Surrogate-model predictions

[estimated HSE06] polar orthorhombic HfO2 (Pca21), complex of substitutional sodium on the hafnium sublattice and tin on the hafnium site (remark: shallow levels aren't counted): transition level below conduction band (0/-1) = 5.1 eV
[ML-estimated r2SCAN] 3C-SiC, Mo_i carrying total charge +4: migration barrier = 2.99 eV